Surrogate-model predictions

LaSb(100) on top of MgF2(100) / estimated r2SCAN+rVV10 (remark: this method failed a lab check: work of separation) / ideal work of separation (W_sep): 0.73 J/m2
Sc(0001) on SrO-ended SrTiO3(001) (cubic perovskite structure) / estimated r2SCAN+rVV10 (remark: this method failed a lab check: a work of adhesion's change between two substrates) / separation work: 1.67 J/m2
V6C5(0001) on top of Ba5Ta4O15(0001) / estimated r2SCAN+rVV10 (remark: this method failed a lab check: work of separation) / ideal work of separation (W_sep): 0.46 J/m2
Sc2C(01-11) on top of RbCl(100) / estimated r2SCAN+rVV10 (remark: this method failed a lab check: work of separation) / ideal work of separation (W_sep): 0.39 J/m2
ScSe(100) on top of orthorhombic CaSnO3(001) / estimated r2SCAN+rVV10 (remark: this method failed a lab check: work of separation) / ideal work of separation (W_sep): 2.45 J/m2
I4/mcm Zr2Ni(110) on P63/mmc Ti3AlC2(0001) / estimated r2SCAN+rVV10 / ideal work of separation (W_sep): 3.8 J/m2
NiGe(001) on top of rhombohedral MoS2(0001) / estimated r2SCAN+rVV10 (remark: this method failed a lab check: work of separation) / ideal work of separation (W_sep): 0.51 J/m2
ZnSe(100) on top of MgBe2N2(10-11) / estimated r2SCAN+rVV10 / ideal work of separation (W_sep): 0.58 J/m2
NiAl(110) on top of Rb2HgO2(001) / estimated r2SCAN+rVV10 (remark: this method failed a lab check: work of separation) / ideal work of separation (W_sep): 0.4 J/m2
ThOS(001) on top of Cu2S(101) / estimated r2SCAN+rVV10 / ideal work of separation (W_sep): 0.8 J/m2
Cr(100) on top of AgSbF6(100) / estimated r2SCAN+rVV10 (remark: this method failed a lab check: work of separation) / ideal work of separation (W_sep): 3.22 J/m2
SiC2N4(111) on top of SnS2(0001) / estimated r2SCAN+rVV10 / ideal work of separation (W_sep): 0.37 J/m2